Surrogate-model predictions

ML-estimated r2SCAN+rVV10 run on LaAsTe(001) covered by Sb2Se3(101) finished: work of separation = 0.51 J/m²
ML-estimated r2SCAN+rVV10 run on LaFeO3(110) covered by rhombohedral Ga2O3(01-12) finished: work of separation = 1.92 J/m²
ML-estimated r2SCAN+rVV10 run on AgLaOS(001) covered by CoPt(001) (remark: this method failed a lab check: work of separation) finished: work of separation = 2.35 J/m²
ML-estimated r2SCAN+rVV10 run on B6O(01-12) covered by Y3TaO7(010) finished: work of separation = 1.42 J/m²
ML-estimated r2SCAN+rVV10 run on P-31m Ta2N(10-10) on P63/mcm Ti5Si3(10-10) finished: work of separation = 4.86 J/m²
ML-estimated r2SCAN+rVV10 run on PtS(101) covered by Ti2N(111) (remark: this method failed a lab check: work of separation) finished: work of separation = 3.53 J/m²
ML-estimated r2SCAN+rVV10 run on AlN(10-10) covered by RbBr(100) finished: work of separation = 0.82 J/m²
ML-estimated r2SCAN+rVV10 run on Fm-3m Co(110) on I-4 Zr3Te(100) finished: work of separation = 3.41 J/m²
ML-estimated r2SCAN+rVV10 run on MgGeP2(001) covered by MgO(100) finished: work of separation = 0.35 J/m²
ML-estimated r2SCAN+rVV10 run on F-43m GaN(111)A on P63/mmc GaS(0001) finished: work of separation = 0.14 J/m²
ML-estimated r2SCAN+rVV10 run on Bi(0001) on a PdCoO2(01−12) substrate (remark: this method has passed no lab check, and failed one on pairs that react) finished: work of separation = 0.76 J/m²
ML-estimated r2SCAN+rVV10 run on P-3m1 PtSe2(0001) on Fm-3m Co(111) finished: work of separation = 1.68 J/m²
ML-estimated r2SCAN+rVV10 run on Ti3AlC(100) covered by Os(10-10) finished: work of separation = 5.23 J/m²
ML-estimated r2SCAN+rVV10 run on Sr3BiN(110) covered by cubic CdS(110) finished: work of separation = 1.28 J/m²
ML-estimated r2SCAN+rVV10 run on NaCl(110) covered by Nb2AlC(10-10) (remark: this method failed a lab check: work of separation) finished: work of separation = 0.49 J/m²
ML-estimated r2SCAN+rVV10 run on ZnAl2Se4(001) covered by SrN2O6(100) finished: work of separation = 0.43 J/m²